Estimates, from a fitted model

ML-estimated band gap [electronvolts]
Cr3Cd2Ag3S8 (chromium cadmium silver sulfide): 1.36
Fe0.02Ni0.98O (iron nickel oxide): 3.73
Sr4Al6TeSe12: 3.22
Cs3Nb2AsSe10.9Te0.1: 1.37
FeMnO3: 1.51
Ba2HoTa0.98P0.02O6 (I4/m): 4.51
CeNiTe2O8: 2.73
Ni0.6Fe0.4I2 (nickel iron iodide) (P-3m1): 2.61
AsPIr: 1.03
Na2MgSnS4 (sodium magnesium tin sulfide): 2.85
Tm4Si2Se3O7 (I41/amd): 3.11
Pb0.4Ni0.6O1.968: 1.04
LiMg2GaTe4: 2.38
N1.95Br0.05O5: 3.01
Cu2ZnSnS1.38Se2.62: 1.17
In8Te14.54S0.46 (C2/c): 0.95
CsKMoO4 (cesium potassium molybdenum oxide): 4.58
Ba0.94Mg0.06Se (barium magnesium selenide): 3.35
WO2.8F0.2: 3.25
SrMg2P2 (strontium magnesium phosphide): 2.09
cupric selenate: 2.68
Pr3MoO6Br3: 2.82
Sb1.84B0.16S3: 1.72
AsCa2I3O11: 4.14
CaLa2Co0.8Cu1.2O6.03: 1.55
KNa2P (potassium sodium phosphide) (Pmmn): 1.32
Rb1.26Dy2Cu2.74Se5: 1.66
Al0.73Ga0.4As0.6P0.27: 1.78
Al3Cu3Cl13 (aluminum copper chloride): 4.29
Tb(AsS2)3: 1.64
Sr2SeS (R-3m): 3.92
Tl2AgS2 (thallium silver sulfide): 1.09